Estimates for ideal, clean interfaces

cubic Sc3InN (100)/λ-NdBO3 (101) | estimated r²SCAN+rVV10 (remark: this method failed a lab check: work of separation) | interface separation energy 1.37 J/m^2